1. junction between In0.5Al0.375Ga0.125As0.125P0.875 and In0.6875Al0.3125As0.625Sb0.375, strained to InAs (110): ML-HSE06+SOC (remark: this method failed a lab check) conduction band offset of In0.6875Al0.3125As0.625Sb0.375 with respect to In0.5Al0.375Ga0.125As0.125P0.875 0.08 eV
2. Si0.375Ge0.625/Si0.1875Ge0.71875Sn0.09375 on Si0.78125Ge0.21875(001): ML-HSE06+SOC (remark: this method failed a lab check) conduction band offset of Si0.1875Ge0.71875Sn0.09375 with respect to Si0.375Ge0.625 0.00 eV